Predictions of a model fitted to DFT for materials that may not exist.

ML-r2SCAN predicts that Ba4Pt2Ag5 (space group P2/m) has an interband ε2 (2 eV) of 11.4.
ML-r2SCAN gives TiCr₂Be₄ (space group I4/mmm, tetragonal) an interband ε2 (2 eV) of 24.2.
ML-r2SCAN predicts that Sn₂Ag₃Zn₄ (space group C2/m, monoclinic) has an interband ε2 (2 eV) of 22.4.
ML-r2SCAN gives Y₅Ge₂Sb (space group I4/mcm, tetragonal) an interband ε2 (2 eV) of 13.7.
ML-r2SCAN predicts that Sc₅MoN₆ (space group C2/m, monoclinic) has an interband ε2 (2 eV) of 5.53.
ML-r2SCAN predicts that Sc₂Co₃Ir (space group R3̄m, rhombohedral) has an interband ε2 (2 eV) of 26.4.
ML-r2SCAN gives LaFe4Sb2 (space group P42/mnm) an interband ε2 (2 eV) of 18.3.
ML-r2SCAN predicts that Sr2Ni2Zn3 (space group C2/m) has an interband ε2 (2 eV) of 12.3.
ML-r2SCAN predicts that Hf₂Cr₃TeSe₇ (space group F4̄3m, cubic) has an interband ε2 (2 eV) of 4.81.
ML-r2SCAN predicts that La₃Y₉MgIn₁₂Pd₃ (space group C2/m, monoclinic) has an interband ε2 (2 eV) of 19.6.
ML-r2SCAN gives Ce6N (space group P-31m) an interband ε2 (2 eV) of 26.7.
ML-r2SCAN predicts that Ni₃SnS (space group Pmc2₁, orthorhombic) has an interband ε2 (2 eV) of 17.4.